A fitted model's guesses for real and hypothetical materials (not simulated directly):

1. ZnIrTaO6 (P42nm): ML-HSE06 estimated E_gap 1.67 eV
2. La3Ho5Ga2Si5Te5Se20 (Imm2): ML-DD-r2SCANH (remark: 4f levels left out) estimated E_gap 2.08 eV
3. W7Sb8Se14 (P3): ML-HSE06 estimated E_gap 1.11 eV
4. K2Y2US6 (C2/m): ML-HSE06 estimated E_gap 2.75 eV
5. Sr2MgBi2 (Cmc21): ML-evGW0 estimated E_gap 1.27 eV
6. CaAgSb (P63/mmc): ML-GW (G0W0 from HSE06) estimated E_gap 0.48 eV
7. Ba4PtC3O12 (P-1): ML-HSE06 estimated E_gap 3.65 eV
8. Si3Te2Pd2PtS (Pc): ML-G0W0 with spin-orbit coupling estimated E_gap 0.40 eV
9. K3Y2AgC7S4N10 (Pnma): ML-HSE06 estimated E_gap 4.79 eV
10. K2LiAgTe2 (R-3): ML-HSE06 estimated E_gap 2.29 eV
11. CsPrMnSe3 (Cmcm): ML-HSE06 (remark: 4f levels left out) estimated E_gap 2.86 eV
12. langbeinite-type Cs2Mg2Mo3O12: ML-HSE06 estimated E_gap 5.85 eV
13. Tl4CaSe3 (I4/mcm): ML-HSE06 with spin-orbit coupling estimated E_gap 0.30 eV
14. CaInGaF6 (P312): ML-HSE06 estimated E_gap 4.89 eV
15. SrP4O11 (Cmcm): ML-DD-r2SCANH estimated E_gap 10.01 eV
16. ordered RbSr0.75Ca0.25ZnBr5 (I4/mmm): ML-HSE06 estimated E_gap 4.38 eV